A fitted model's guesses for known or invented materials (not simulated directly):

With ML-DFT-r2SCAN, we obtain for a Mo3HfCs2O12(0001) slab [No. 166] a r²SCAN adsorption energy of H of -0.2 eV. With ML-DFT-r2SCAN, we obtain for the (010) surface of LaCuNi3Rh2 [Immm] a r²SCAN adsorption energy of O of -1.2 eV. Calculations on a Sn2AuIn(0001) slab [No. 164] with ML-RPBE yield a CO adsorption energy (RPBE) of 0.0 eV. With an ML model of the study of adsorption in HSE06 (starting from r2SCAN's structures), we obtain for a CuZrO3(11-20) slab [No. 161] an adsorption energy E_ads of CO calculated with the HSE06 hybrid functional of -0.8 eV. With ML-RPBE, we obtain for a Cu6CoMg2Ba3(0001) slab [No. 166] a RPBE-calculated hydrogen adsorption energy ΔE_H* of -0.4 eV. With ML-RPBE, we obtain for the (111) surface of Zr2ReZn [Fm-3m] a RPBE-calculated chlorine adsorption energy ΔE_Cl* of -2.2 eV. With an ML model of the study of adsorption in HSE06 (starting from r2SCAN's structures), we obtain for a ZrSiO3(10-11) slab [No. 148] a HSE06-calculated hydrogen adsorption energy ΔE_H of -0.2 eV. With ML-RPBE, we obtain for the (0001) surface of Sr2Ag2AsP [P-6m2] a RPBE-calculated hydrogen adsorption energy ΔE_H* of 0.0 eV.